Rough figures, taken from calculations and perturbed at random

| formula | symmetry | case | method | remark | result |
|---|---|---|---|---|---|
| rock-salt MgO | - | Sb_int^+5 | approximate r2SCAN | 1 of the search's elastic bands or relaxations gave no result, which could hide a lower path; In r2SCAN another form that isn't compact lies up to 0.5 eV below the one that the barrier counts from | activation energy for migration (in all three dimensions) 4.05 eV |
| WS2 | P63/mmc | -1 state of diffusing As interstitials, bulk 2H | approximate r2SCAN | In r2SCAN a form with the displaced host atom further from the guest, or the host further rearranged, lies up to 0.3 eV below the lowest compact form | energy barrier for diffusion (excluding formation) (within the (0 0 1) plane) 0.96 eV |
| TiO2 | - | N_O with a neighbouring V_O in the +1 charge state, anatase | approximate r2SCAN | The lowest form's or the saddle's largest moves, in the smaller cell and then in HSE06, add up to over 0.8 Å, so HSE06's value is less sure | hopping barrier for long-range diffusion (along [0 1 0]) 1.81 eV |
| InGaZnO4 | P2/m | interstitially diffusing Zr carrying total charge +4, ordered crystalline | approximate HSE06 | In r2SCAN a form with the displaced host atom further from the guest, or the host further rearranged, lies up to 0.9 eV below the lowest compact form | activation energy for migration (along [0 1 0]) 1.76 eV |
| zinc-blende CdTe | - | mobile interstitial Si in charge state 0 | approximate r2SCAN | - | hopping barrier for long-range diffusion (in all three dimensions) 0.62 eV |
| HfO2 | Pca21 | -5 state of the Sc_Hf–V_Hf complex, polar orthorhombic | approximate r2SCAN | The guest and the vacancy have formal charges of one sign, so they may repel, and be kept together only by the definition; The r2SCAN search in 96 sites also met a path whose top is at only about 2.2 eV | migration barrier (along [0 0 1]) 2.58 eV |
| GaSb | F-43m | interstitial zirconium diffusion, zinc-blende, charge +2, unpaired electrons: 2 | approximate r2SCAN | If the spin changes on the way, to 0 unpaired electrons, the barrier in r2SCAN could be as low as 1.59 eV | migration barrier (in all three dimensions) 1.68 eV |
| Si | Fd-3m | interstitially diffusing Fe in the +1 charge state, diamond-cubic, unpaired electrons: 3 | approximate r2SCAN | The lowest form's or the saddle's largest moves, in the smaller cell and then in HSE06, add up to over 0.8 Å, so HSE06's value is less sure | diffusion barrier (in all three dimensions) 0.49 eV |
| GaN | - | interstitially diffusing Pd, q = +2, wurtzite, unpaired electrons: 2 | approximate r2SCAN | If the spin changes on the way, to 0 unpaired electrons, the barrier in r2SCAN could be as low as 0.41 eV; If the spin changes on the way, to 0 unpaired electrons, the barrier in HSE06 could be as low as 0.44 eV | migration barrier (within the (0 0 1) plane) 0.68 eV |
| HfZrO4 | Pc | interstitial F diffusion, ordered ferroelectric, charge -1 | approximate HSE06 | - | migration barrier (along [0 0 1]) 0.8 eV |
| MoS2 | - | Al on interstitial sites carrying total charge +1, bulk 2H | approximate r2SCAN | - | rate-limiting migration barrier (within the (0 0 1) plane) 1.68 eV |
| WSe2 | P63/mmc | +1 state of interstitial Al atoms, bulk 2H | approximate HSE06 | - | migration energy (within the (0 0 1) plane) 1.2 eV |
| In2O3 | - | Br_i [-1], bixbyite | approximate r2SCAN | In r2SCAN a form with the displaced host atom further from the guest, or the host further rearranged, lies up to 0.3 eV below the lowest compact form | migration enthalpy (in all three dimensions) 1.54 eV |
| zinc-blende ZnTe | - | interstitial Sb carrying total charge +1 | approximate HSE06 | - | migration enthalpy (in all three dimensions) 0.57 eV |
| AlAs | - | F in interstitial configuration with charge -1, zinc-blende | approximate r2SCAN | - | rate-limiting migration barrier (in all three dimensions) 1.28 eV |
| ZrSiO4 | - | mobile interstitial Ti [+4], zircon-type | approximate r2SCAN | In r2SCAN a form with the displaced host atom further from the guest, or the host further rearranged, lies up to 0.6 eV below the lowest compact form | migration barrier (along [0 0 1]) 0.44 eV |
| GaP | F-43m | vacancy-mediated hafnium diffusion, zinc-blende, on Ga's site, paired with a vacancy of Ga, charge -2 | approximate r2SCAN | - | migration energy (in all three dimensions) 2.14 eV |
| Ge | Fd-3m | Zn interstitial in charge state 0, diamond-cubic | approximate HSE06 | At the lowest form or the saddle a carrier is only weakly bound, and spreads over much of the supercell | migration barrier (in all three dimensions) 0.72 eV |
| InP | F-43m | interstitial Ga diffusion, zinc-blende, charge +1 | approximate r2SCAN | - | rate-limiting migration barrier (in all three dimensions) 0.73 eV |
| Ti | - | Ru(Ti) diffusing via V(Ti), hcp | approximate r2SCAN | - | activation energy for migration (in all three dimensions) 0.96 eV |
| YOF | R-3m | interstitial Ar diffusion, rhombohedral, charge 0 | approximate r2SCAN | - | migration barrier (within the (0 0 1) plane) 0.68 eV |
| bixbyite Sc2O3 | - | C_int with charge +4 | approximate r2SCAN | - | migration enthalpy (in all three dimensions) 1.91 eV |
| SnO2 | - | Ag interstitial carrying total charge +1, rutile | approximate r2SCAN | - | migration barrier (along [0 0 1]) 0.26 eV |
| rhombohedral LaAlO3 | - | Br on interstitial sites, q = +1 | approximate r2SCAN | - | activation energy for migration (in all three dimensions) 1.81 eV |